Estimates, from a fitted model

For each compound: ML-estimated bandgap [eV]; ML-estimated melting point [K]; ML-estimated mean atomic volume [Å³]
CsRb(TeSe$_{4}$)$_{2}$: 1.59, 690, 32.7
Tl$_{0.01}$Cu$_{0.49}$GePb$_{1.75}$S$_{4}$: 1.56, 1000, 23.6
YCuOTe: 2.16, 1700, 18.44
CsBi$_{2.4}$Pb$_{0.6}$Se$_{5}$: 0.44, 1000, 31.7
NaSiAsS$_{4}$ (Pnnm, #58): 2.69, 760, 23.7
MoO$_{1.5}$S$_{1.5}$: 1.91, 870, 18.39
Zn$_{0.17}$Cd$_{0.83}$S (P6$_{3}$mc, #186): 2.59, 1600, 24.2
SrMn$_{0.08}$Zn$_{1.92}$Sb$_{2}$: 0.19, 1200, 26.7
BaIrTeO: 0.53, 1500, 23.6
Rb$_{0.7}$Cs$_{0.3}$FeBP$_{3}$O$_{11}$: 3.05, 1200, 13.10
Mg$_{2}$C$_{5}$N$_{8}$: 5.28, 830, 11.81
KAg$_{5}$Se$_{3}$: 0.78, 1100, 23.1
ClH$_{4}$N$_{0.98}$Hg$_{0.02}$: 6.19, 420, 10.56
Sr$_{2}$BaNbO$_{6}$: 3.89, 2300, 15.69
SrCeP$_{1.8}$As$_{0.2}$S$_{8}$: 2.57, 1200, 24.0
Te$_{0.75}$Se$_{0.25}$: 0.66, 660, 31.2